Ti3Mo on amorphous ZrO2 by ML-r²SCAN (remark: a learned potential made the glass; this method failed a lab check) -> effective work function of the metal on the dielectric 3.77 eV
amorphous La49N27Mg24 oxide by ML-r2SCAN+rVV10 (remark: a learned potential made the glass) -> formation energy per atom -3.01 eV per atom